Estimates for ideal, clean interfaces

Within ML-predicted r2SCAN+rVV10, Mg(10-10) grown on TiB(001) is found to have an ideal work of separation (W_sep) of 2.76 J/m². Within ML-predicted r2SCAN+rVV10, FeS2(100) grown on MgTe(11-20) is found to have an ideal work of separation (W_sep) of 0.6 J/m². Fm-3m CoSi2(110) on R-3m Bi2GeTe4(0001) was studied in ML-predicted r2SCAN+rVV10 (remark: this method failed a lab check: work of separation), where its ideal work of separation (W_sep) equals 0.87 J/m². Within ML-predicted r2SCAN+rVV10, MoO3(100) grown on Th2N2Te(102) is found to have an ideal work of separation (W_sep) of 1.07 J/m². Mo5Si3(110) grown on K2Se(111) was studied in ML-predicted r2SCAN+rVV10 (remark: this method failed a lab check: work of separation), where its ideal work of separation (W_sep) equals 0.5 J/m². Within ML-predicted r2SCAN+rVV10, the Al3Sc(111)–corundum-type In2O3(11−20) interface (remark: this method failed a lab check: a work of adhesion's change between two substrates) is found to have a separation work of 2.31 J/m². P4/mmm PdHg(101) on Fm-3m Cu(100) was studied in ML-predicted r2SCAN+rVV10, where its ideal work of separation (W_sep) equals 2.8 J/m². Within ML-predicted r2SCAN+rVV10, LaRh(001) grown on Cu3NbSe4(110) (remark: this method failed a lab check: work of separation) is found to have an ideal work of separation (W_sep) of 1.88 J/m². Within ML-predicted r2SCAN+rVV10, Tb(0001) grown on Na2S(110) (remark: this method failed a lab check: work of separation) is found to have an ideal work of separation (W_sep) of 0.98 J/m². YbSi2(10-11) grown on GdScO3(100) was studied in ML-predicted r2SCAN+rVV10 (remark: this method failed a lab check: work of separation), where its ideal work of separation (W_sep) equals 1.26 J/m². the Cu(001)–4H-type SiC(10−10) interface was studied in ML-predicted r2SCAN+rVV10 (remark: this method failed its lab check), where its separation work equals 2.93 J/m². Within ML-predicted r2SCAN+rVV10, Pt2B(0001) grown on TiSi(110) is found to have an ideal work of separation (W_sep) of 3.47 J/m².